ML estimates for real and hypothetical materials (not calculations):

According to ML-DFT (r2SCAN), Li8O24Sn7Ta (space group Amm2) has an average linear thermal expansivity at T = 300 K of 12.4 ×10⁻⁶ K⁻¹.

According to ML-r²SCAN+rVV10, CsS2Sm (space group P63/mmc) has an average linear thermal expansivity at T = 300 K of 13.8 ×10⁻⁶ K⁻¹.

At the ML-r²SCAN+rVV10, quasi-harmonic to first order level, AlGaSTe2 (space group C2/c) shows an α_V/3 at 300 K (r2SCAN) of 11.1 ×10⁻⁶ K⁻¹.

At the ML-DFT (r2SCAN) level, CaLu2O4 (space group Pnma) shows an average linear thermal expansivity at T = 300 K of 11.1 ×10⁻⁶ K⁻¹.

According to ML-r²SCAN, quasi-harmonic to first order, CuLa3Te5 (space group Cmcm) has an α_V/3 at 300 K (r2SCAN) of 14.4 ×10⁻⁶ K⁻¹.

According to ML-DFT (r2SCAN), S2Se6Y5 (space group P4332) has an average linear thermal expansivity at T = 300 K of 9.5 ×10⁻⁶ K⁻¹.

According to ML-r²SCAN, quasi-harmonic to first order, Co3Cr2Mg2Rb2S12Y2 (space group Imma) has an α_V/3 at 300 K (r2SCAN) of 11.7 ×10⁻⁶ K⁻¹.

At the ML-r²SCAN+rVV10, quasi-harmonic to first order level, La3MgAlS7 (space group P63) shows an α_V/3 at 300 K (r2SCAN) of 10.9 ×10⁻⁶ K⁻¹.

According to ML-r²SCAN, quasi-harmonic to first order, BiIrTi (space group F-43m) has an α_V/3 at 300 K (r2SCAN) of 7.6 ×10⁻⁶ K⁻¹.

According to ML-DFT (r2SCAN), sillenite-type bismuth silicon oxide has an average linear thermal expansivity at T = 300 K of 16.2 ×10⁻⁶ K⁻¹.

According to ML-DFT (r2SCAN), TiZn3 (space group Pm-3m) has an average linear thermal expansivity at T = 300 K of 14.4 ×10⁻⁶ K⁻¹.

According to ML-DFT (r2SCAN), Ba2SnO4 (barium orthostannate) (space group Pnma) has an average linear thermal expansivity at T = 300 K of 13.5 ×10⁻⁶ K⁻¹.